Properties predicted by machine learning for possibly hypothetical materials (not first-principles results).

bismuth scandate/strontium germanate heterojunction, strained to KTaO₃ (001)
functional: an ML model of a dielectric-dependent hybrid+SOC
remark: this method failed a lab check
valence band offset ΔEv (positive if lower in SrGeO₃): 0.72 eV

hexagonal magnesium(101̄0) contact on hexagonal BaAgSb(101̄0)
functional: ML-r2SCAN+rVV10 with HSE06 band edges
remark: this method failed a lab check
electron injection barrier: 0.43 eV

interface between ruthenium aluminide (110) and divanadium carbide (110) (ζ-Fe2N type)
functional: ML-r2SCAN+rVV10
remark: this method failed a lab check
W_sep: 4.29 J/m²

tetragonal LaNiPt₃ (space group I4mm)
functional: ML-r2SCAN meta-GGA
compression modulus: 165 GPa